Estimates, from a fitted model

# ML-estimated static dielectric constant
TiSbGaO6: 24
ZnCrS4: 11
CsMgO3: 8.0
Ba0.13Sr0.87TiO3: 460
BaCa4Ta4O15: 36
ErTiNbO6: 26
Zn5.21GaSn0.79O8: 9
FeInS2 [I-42d, tetragonal]: 16
Li3.12PO3.8Na0.2: 6.4
CaCo0.92Si0.192Bi0.16Ge1.728O6: 11
Ba1.3Sr0.7NbInLa0.036O6.05 [Fm-3m]: 31
Zn1.63Al1.37O4: 9
BaWS2O8: 13
Y2Te3: 17
Rb2CS3: 6.6
Sr5Nb2V2O15: 17
Ca4LaDy3O10: 20
Sr3Nb2ZnO9: 46
AlBiSe3: 30
GdCrSe3: 19
Pr2ScTaO7: 27
Ba2HfRuO6: 25
BeInSiO4(OH): 8
KH9C2SeN4O3 [P-1]: 5.5